rhombohedral Li2Mg2InCo4Ir (#166) by ML-r2SCAN+rVV10 -> E_form 0.0 eV atom⁻¹
cubic ZnS(110)/GdNbO4(110) stack, coincidence cell 2 by ML-r2SCAN+rVV10 (remark: this method failed a lab check) -> separation work 0.8 J/m2
triclinic RbGaF4 (#1) by ML-r2SCAN -> clamped-ion dielectric permittivity ε(∞) 2.1
Hg3CdS4 (Pmn21), interstitial H, in the growth that favours it most by ML-r2SCAN+rVV10 with HSE06 band edges (remark: further charges may be stable) -> midgap formation energy 0.5 eV
amorphous Si50Mo38Y12 oxide by ML-r2SCAN+rVV10 (remark: a learned potential made the glass) -> elastic modulus 52 GPa
glassy 80ZnO–8.1Ga2O3–11.9SnO2 (mol%) by ML-r2SCAN+rVV10 (remark: a learned potential made the glass) -> E_form -1.7 eV atom⁻¹
In (I4/mmm), dilute Cu solute by ML-r2SCAN -> impurity solution energy relative to its pure element 0.8 eV
C18H10Cl8CuF4N2S2 (P-1), (100) surface by ML-r2SCAN+rVV10 -> surface energy 0.1 J/m2
monolayer MoTe2 on Ag(100) by ML-r2SCAN+rVV10 with HSE06 band edges (remark: this method failed a lab check) -> barrier height Φ_Bn 0.5 eV
triclinic Bi6Fe4O15 (#1) by ML-GW (G0W0@r2SCAN) -> estimated band gap 2.8 eV
In0.125Al0.3125Ga0.5625N/ZnO heterojunction, pseudomorphic on Al0.1875Ga0.8125N(10−10) by ML-HSE06 + SOC (remark: this method failed a lab check) -> valence-band offset (first layer minus the second layer) -0.2 eV
Fm-3m PbS(110) on Pbca PdSe2(001) by ML-r2SCAN+rVV10 with HSE06 band edges -> valence-band offset (film minus the substrate) 0.2 eV
amorphous Zr77Sn12Nb11 oxide by ML-r2SCAN+rVV10 (remark: a learned potential made the glass) -> gravimetric density 5.6 g/cc
C7Li4N4O3Hg (P21/c) by ML-r2SCAN+rVV10 -> hole eff. mass 5 m_0
monoclinic TaP2O7 (#4) by ML-HSE06 -> estimated band gap 1.5 eV
film of FeIr on amorphous Al2O3 by ML-r2SCAN (remark: a learned potential made the glass) -> unrelaxed W_sep 1.7 J/m2
Mo(110) coating on MoO3(100) by ML-r2SCAN+rVV10 with HSE06 band edges -> barrier height Φ_Bn 0.3 eV
orthorhombic MnNi3Pd2 (#65) by ML-r2SCAN -> estimated band gap 0.0 eV
CaMoO4(001) with a tetragonal HfO2(001) overlayer by ML-r2SCAN+rVV10 with HSE06 band edges -> valence-band offset (film minus the substrate) 0.3 eV
a-SiO2/(La,B)O_x/a-HfO2 (La:B = 75:25 in the interlayer) by ML-r2SCAN (remark: a learned potential made the glass; this method failed a lab check; the HfO2 is largely crystalline) -> shift in threshold voltage -0.55 V
Ga0.6875In0.3125As/AlP0.4375As0.5625 heterojunction, pseudomorphic on GaAs(001) by ML-HSE06 + SOC (remark: this method failed a lab check) -> valence-band offset (first layer minus the second layer) 0.9 eV
glassy 46.8Ta2O5–33.3Bi2O3–19.8SiO2 (mol%) by ML-r2SCAN+rVV10 (remark: a learned potential made the glass) -> elastic modulus 70 GPa
MgSe0.125S0.875/Ga0.25Al0.75As heterojunction, pseudomorphic on Ga0.625Al0.375As(001) by ML-HSE06 + SOC (remark: this method failed a lab check) -> conduction-band offset (second layer minus the first layer) -0.1 eV
orthorhombic Rb3VTe4 (#62) by ML-r2SCAN (remark: without LO-TO splitting) -> ω_max(Γ) 301 cm⁻¹
BaZnF4(010)/AlB2(0001) stack by ML-r2SCAN+rVV10 (remark: this method failed a lab check) -> separation work 0.6 J/m2
monoclinic Mo5O14Cl2 (#8) by ML-r2SCAN0 -> E_form -1.9 eV atom⁻¹
tetragonal Y2Sc2In2O (#139) by ML-HSE06 -> estimated band gap 0.0 eV
trigonal Y4Ir7Sn6 (#157) by ML-r2SCAN -> incompressibility 146 GPa
rhombohedral ordered Ba0.2Sr0.2Ca0.6Se (#146) by ML-GW (G0W0@r2SCAN) -> estimated band gap 3.9 eV
W2Ni3Si (P63/mmc), (11-22) surface by ML-r2SCAN -> electron work function 4.6 eV
film of crystalline Ti3HfN4 on amorphous HfO2, interfacial oxygen 2 nm⁻² by ML-r2SCAN (remark: a learned potential made the glass; this method failed a lab check) -> effective gate work function φ_m,eff 4.2 eV
monoclinic Ca5MnP4 (#8), Mn_{Ca}, in the growth that favours it most by ML-r2SCAN+rVV10 with HSE06 band edges (remark: further charges may be stable) -> midgap formation energy 0.8 eV